Surrogate-model predictions

ML-predicted HSE06 gives As_i with charge +1 in rock-salt MgO a migration barrier of 1.17 eV.